These calculated values have been blurred a little, so none is exact

cubic diamond (C), beryllium at a carbon site paired with a H_i interstitial by approximate HSE06 (remark: at or just beyond a band edge in HSE06) → E(+1/0) − E_VBM -0.12 eV
rhombohedral LaAlO3 (R-3c), complex of nitrogen at an oxygen site and a lanthanum vacancy by approximate HSE06 → ε(-3/-4) − E_V 2.95 eV
4H-SiC, single C interstitial paired with a single Al atom replacing Si at nearest-neighbour distance by approximate HSE06 → thermodynamic 0/-1 level above the valence band 2.13 eV
cubic Y2O3, Zr substituting for Y and a vacancy on the O sublattice side by side by approximate HSE06 → ε(0/-1) above the valence band maximum 5.49 eV
bixbyite In2O3, Zn replacing an In atom paired with a V_In vacancy by approximate HSE06 (remark: Zn_In–v_In(-4) may not be converged) → ε(-1/-4) referenced to the valence band edge 2.66 eV
β-Ga2O3, complex of substitutional S on the O site and S at a site normally held by O at nearest-neighbour separation by approximate HSE06 → location of ε(+2/0) above the valence band edge 1.85 eV
hafnon (HfSiO4), B substituting for Si paired with a missing O atom by approximate HSE06 (remark: B_Si–v_O(-4) has rearranged away from the named sites; some electrons of B_Si–v_O(-4) may be the host's own; B_Si–v_O(-4) may not be converged; B_Si–v_O(-5) has rearranged away from the named sites; some electrons of B_Si–v_O(-5) may be the host's own; B_Si–v_O(-5) may not be converged) → -4/-5 charge-state transition energy above the VBM 7.2 eV
polar orthorhombic HfO2, La-on-Hf substitution paired with the Mg-on-Hf substitution at nearest-neighbour distance by approximate HSE06 (remark: the host may rearrange around La_Hf–Mg_Hf(+2); the host may rearrange around La_Hf–Mg_Hf(+1)) → ε(+2/+1) referenced to the valence band edge 0.24 eV
sapphire (Al2O3), complex of Hf substituting for Al and Hf substituting for Al by approximate HSE06 → E(+2/+1) − E_VBM 4.93 eV
diamond cubic Si, nearest-neighbor pair of a Cl interstitial and S at a Si site by approximate HSE06 (remark: the host may rearrange around S_Si–Cl_i(-1); at or just beyond a band edge in HSE06) → (0/-1) level measured from the valence band maximum 0.99 eV
alpha-GaN, interstitial Be atom immediately neighbouring the P_N substitutional defect by approximate HSE06 (remark: the host may rearrange around P_N–Be_i(0)) → +2/0 level, VBM-referenced 3.25 eV
zinc-blende ZnS (F-43m), nearest-neighbor pair of a S vacancy and a S vacancy by approximate HSE06 → ε(+2/0) referenced to the valence band edge 1.81 eV
zinc-blende InP, vacancy left by a missing P atom with the Si-on-In substitution as its nearest neighbour by approximate HSE06 → energy of the +1/0 transition above the valence band top 0.23 eV
2H-MoS2 (P63/mmc), W on Mo's site next to a vacancy of Mo by approximate HSE06 (remark: W_Mo–v_Mo(-3) may not be converged) → location of ε(-2/-3) above the valence band edge 1.13 eV
Hf0.5Zr0.5O2 in hafnia's polar orthorhombic form, with Hf and Zr in alternate (001) planes, vacancy on the Zr sublattice next to the W_Hf substitutional defect by approximate HSE06 (remark: some electrons of W_Hf–v_Zr(-7) may be the host's own; W_Hf–v_Zr(-7) may not be converged; some electrons of W_Hf–v_Zr(-8) may be the host's own; W_Hf–v_Zr(-8) may not be converged; the host may rearrange around W_Hf–v_Zr(-8); a level of W_Hf–v_Zr may be missing) → position of the -7/-8 level above the VBM 5.53 eV
monoclinic ZrO2 (P21/c), nearest-neighbour configuration of the O interstitial and Cl occupying one O site by approximate HSE06 (remark: Cl_O–O_i(+5) has rearranged away from the named sites; the host may rearrange around Cl_O–O_i(+5); Cl_O–O_i(+5) may not be converged; Cl_O–O_i(+3) has rearranged away from the named sites) → location of ε(+5/+3) above the valence band edge 0.47 eV
wurtzite AlN, vacancy on the nitrogen site beside beryllium replacing an aluminum atom by approximate HSE06 → location of ε(+2/+1) above the valence band edge 0.99 eV
litharge-type SnO, Ga_Sn-Ga_Sn complex by approximate HSE06 → E(+2/0) − E_VBM 0.57 eV
zinc-blende BAs, arsenic on the boron site paired with a boron vacancy by approximate HSE06 → +1/0 ionization level above the VBM 0.96 eV
alpha-quartz SiO2 (P3221), Al_Si-Ge_Si complex by approximate HSE06 → energy of the +1/0 transition above the valence band top 0.9 eV